At the ML-r2SCAN+rVV10 level, amorphous ZrBaON (23.8 at.% Zr, 21.1 at.% Ba, 27.5 at.% O and 27.5 at.% N) (remark: a learned potential made the glass) shows a ΔE_form of -2.38 eV atom⁻¹.
At the ML-r2SCAN+rVV10 level, amorphous silicon zinc tin oxide (Zn/(Si+Zn+Sn) = 0.32, Sn/(Si+Zn+Sn) = 0.22) (remark: a learned potential made the glass) shows a ΔE_form of -2.30 eV atom⁻¹.